Surrogate-model predictions

We ran ML-DFT (r2SCAN) on LaPtPd6 in C2 and found that its estimated energy band gap is 0.00 eV.
We ran ML-DFT (r2SCAN) on Fr₂KYbF₆ in Fm-3m and found that its conduction-band effective mass is 40 m_e.